Surrogate-model predictions for known or invented materials (not first-principles results):

CaCd4O5 (space group P21) by ML-r2SCAN+rVV10 => volume per atom 15.2 A^3/atom
TlTeO2Cl (space group Pnma) by ML-r2SCAN shifted to the HSE06 gap => refractive index at 589 nm 2.22
Na3DyHo3Nb3S12 (space group P-1) by ML-r2SCAN => longitudinal sound velocity 4.48 km s⁻¹
Ga4ZnIr3 (space group I4/mmm) by ML-r2SCAN => Fermi-level density of states g(E_F) in the presence of SOC 0.279 per eV per atom
Ag7Cu2 (space group P3m1) by ML-r2SCAN => unscreened free-carrier plasma energy ħω_p 8.32 eV
LuIr2Si2 (space group I4/mmm) by ML-r2SCAN => 450 nm reflectance 41.4 %
Ir6AgSi (space group P4/mmm) by ML-r2SCAN => percentage of solar radiation absorbed by an opaque slab 30.0 %
Ba4Ni4SO7 (space group Pc) by ML-r2SCAN shifted to the HSE06 gap => refractive index at 589 nm 2.36